According to ML-DFT (r2SCAN), Ni2 Sn1 Tm6 [Immm, no. 71] (remark: 4f moments left out) has a volume scaling exponent of the magnetic moment of 3.5.
At the ML-r2SCAN+rVV10 with HSE06 band edges level, the hexagonal NiAs(10-10)/tetragonal ZnF₂(110) contact (remark: this method failed a lab check) shows a φ_Bp of 4.5 eV.
According to ML-r2SCAN+rVV10, Ru(0001) bonded to anti-rutile-structured Ti₂N(110) (remark: this method failed a lab check) has a W_ad (capped at 2γ_metal) of 4.1 J/m^2.
At the ML-r2SCAN+SOC level, As1 Br1 Cd2 [I-42d, no. 122] shows a spin-orbit-induced spin splitting in the valence band of 0.8 meV.
According to ML-DFT (r2SCAN), Ir3 Ru9 Sc2 [Cmcm, no. 63] has a visible light transmission (VLT) through a 10 nm film of 9 %.
At the ML-r2SCAN+rVV10 level, a trigonal Pr₂O₂S(01-11)/cubic GaAs(110) stack shows a minimum atom–atom distance between film and substrate of 2.0 Å.
At the ML-r2SCAN+U level, Cu7 Ni1 O28 Sr16 [P1, no. 1] shows a formation energy per atom including spin-orbit coupling of -2.2 eV/atom.
According to ML-r2SCAN+U, Co1 Hf1 O4 [C2/m, no. 12] has a stiffness matrix element C66 of 49 GPa.
According to ML-r2SCAN+SOC, Ag1 Cs5 O2 Se1 [Immm, no. 71] has an energy separation of the spin-split conduction bands of 0 meV.
According to ML-r2SCAN+U shifted to the HSE06 gap, B2 Fe1 O2 S4 V2 [P-1, no. 2] has a predicted onset energy in excess of the band gap E_g of 0.12 eV.
According to ML-DFT (r2SCAN), C1 Co2 La2 Si2 [C2/m, no. 12] has a modulus of the electron spin polarization P(E_F) of 1 %.
According to ML-DFT (r2SCAN), Ag2 As1 Gd1 S4 [P2/m, no. 10] has a stiffness matrix element C66 of 21 GPa.